Surrogate-model predictions

Cr2AlC(0001) on top of Ti3B4(001) / ML-estimated r2SCAN+rVV10 / interface separation energy 4.05 J m⁻²
Nd(0001) on top of Re(10-10) / ML-estimated r2SCAN+rVV10 / interface separation energy 3.52 J m⁻²
Bi(0001)/Ta3N5(110) stack / ML-estimated r2SCAN+rVV10 (remark: this method failed its lab check) / work of interfacial separation per unit area 0.57 J m⁻²
ScB2(0001) on top of AlWO4(20-1) / ML-estimated r2SCAN+rVV10 (remark: this method failed a lab check: work of separation) / interface separation energy 3.38 J m⁻²
Bi(0001) on top of TiAl3(001) / ML-estimated r2SCAN+rVV10 / interface separation energy 1.23 J m⁻²
NbRh3(100) on top of Cu2ZnSiTe4(001) / ML-estimated r2SCAN+rVV10 (remark: this method failed a lab check: work of separation) / interface separation energy 2.24 J m⁻²
I4/mcm Cr5B3(112) on Pm-3m MgPd(100) / ML-estimated r2SCAN+rVV10 / interface separation energy 3.65 J m⁻²
P-3m1 Er2O2Se(0001) on I4/mmm Bi2O2Se(112) / ML-estimated r2SCAN+rVV10 / interface separation energy 0.67 J m⁻²
I4/mmm ZrH2(101) on Pm-3m RuAl(110) / ML-estimated r2SCAN+rVV10 / interface separation energy 3.43 J m⁻²
LuMg(110) on top of MnGa(001) / ML-estimated r2SCAN+rVV10 / interface separation energy 3.02 J m⁻²
Mg3Sb2(0001) on top of TiO2(112) [I41/amd] / ML-estimated r2SCAN+rVV10 / interface separation energy 0.95 J m⁻²
LuS(100) on top of CoAl(100) / ML-estimated r2SCAN+rVV10 / interface separation energy 3.25 J m⁻²
R-3m LaCuO2(01-12) on Fm-3m ZrO2(111) / ML-estimated r2SCAN+rVV10 / interface separation energy 0.94 J m⁻²
NaYS2(10-14) on top of LaScO3(001) / ML-estimated r2SCAN+rVV10 / interface separation energy 1 J m⁻²
CuAu(101)/Mo-terminated Mo3Si(110) stack / ML-estimated r2SCAN+rVV10 (remark: this method has passed no lab check, and failed one on pairs that react) / work of interfacial separation per unit area 3.42 J m⁻²
Fm-3m YSb(100) on P4/mbm V3B2(100) / ML-estimated r2SCAN+rVV10 / interface separation energy 2.31 J m⁻²
I4/mmm TiH2(101) on Cmcm Ta3N5(001) / ML-estimated r2SCAN+rVV10 (remark: this method failed a lab check: work of separation) / interface separation energy 1.94 J m⁻²
Ti3AlN(100) on top of ZrN(100) / ML-estimated r2SCAN+rVV10 / interface separation energy 2.17 J m⁻²
YNi2(111) on top of CaI2(0001) / ML-estimated r2SCAN+rVV10 (remark: this method failed a lab check: work of separation) / interface separation energy 0.48 J m⁻²
Ba2ZrS4(001) on top of Sr4As2O(001) / ML-estimated r2SCAN+rVV10 / interface separation energy 1.14 J m⁻²
Cmc21 Rb2Se3(010) on P42/mmc PtS(101) / ML-estimated r2SCAN+rVV10 / interface separation energy 0.6 J m⁻²
CoSi(110) on top of Pt2B(0001) / ML-estimated r2SCAN+rVV10 / interface separation energy 3.5 J m⁻²
LaPd3(100) on top of Pb2OClF(010) / ML-estimated r2SCAN+rVV10 (remark: this method failed a lab check: work of separation) / interface separation energy 0.75 J m⁻²